crystal & space group & case & theory & remark & (0/-) CTL above the VBM [eV] \\
\hline
AlMgCuTe$_3$ & P2$_1$, No. 4 & V$_{\mathrm{Al}}$ center & ML-HSE06 & further charges may be stable & 0.37 \\
In4GeSb2Te & I-42m & Mg on In's site & ML-HSE06 & further charges may be stable & 0.02 \\
Y2O3 & Pnma & Ga on O's site & ML-DD-RSH-CAM & further charges may be stable & 4.47 \\
SrTeO$_3$·H$_2$O & P2$_1$/c, No. 14 & V$_{\mathrm{O}}$ center & ML-r²SCAN+rVV10 with HSE06 band edges & further charges may be stable & 4.34 \\
GaS & P6$_3$/mmc, No. 194 & P$_{\mathrm{S}}$ center & ML-r²SCAN+rVV10 with HSE06 band edges & further charges may be stable & 0.50 \\
ZrO$_2$ & Pca2$_1$, No. 29 & Al$_{\mathrm{Zr}}$ center & ML-r²SCAN with HSE06 band edges & further charges may be stable & 1.09 \\
VHSe2 & P63/mmc & Se on H's site & ML-r²SCAN with HSE06 band edges & further charges may be stable & 1.14 \\
PtScSb & F$\bar{4}$3m, No. 216 & V$_{\mathrm{Sb}}$ center & ML-HSE06 & further charges may be stable & 0.35 \\
NiScSb & F$\bar{4}$3m, No. 216 & Ge$_{\mathrm{Sb}}$ center & ML-r²SCAN with HSE06 band edges & further charges may be stable & 0.01 \\
ZnHfN2 & I-42d & N vacancy & ML-DD-RSH-CAM & further charges may be stable & 3.44 \\
C$_{13}$H$_9$N$_3$O$_6$S$_4$ & P$\bar{1}$, No. 2 & P$_{\mathrm{C}}$ center & ML-r²SCAN with HSE06 band edges & further charges may be stable & 1.32 \\
HfBaF$_6$ & Cmme, No. 67 & V$_{\mathrm{F}}$ center & ML-HSE06 & further charges may be stable & 8.53 \\